Estimated by a model fitted to DFT

We ran ML-HSE06 on the nearest-neighbour pair of a single B atom replacing Ge and P at a site normally held by Ge in SiGe, ordered as zinc blende (the real alloy is random) and found that its binding energy at E_F = the conduction band's bottom is 0.2 eV.

We ran estimated HSE06 on substitutional Sr on the In site and one Hf atom in place of a host In atom on neighbouring sites in cubic In2O3 and found that its binding energy, neutral complex from neutral partners is 2.53 eV.

When interstitial F immediately neighbouring interstitial Fe in bulk 2H-MoS2 is calculated with surrogate HSE06, the binding energy associated with F_i(-1) + Fe_i(+2) → F_i–Fe_i(+1) is 0.94 eV.

When a complex of substitutional carbon on the beryllium sublattice and a Sr_Be substitution in wurtzite BeO is calculated with ML-predicted HSE06, the complex binding energy with E_F at the valence band's top is -0.27 eV.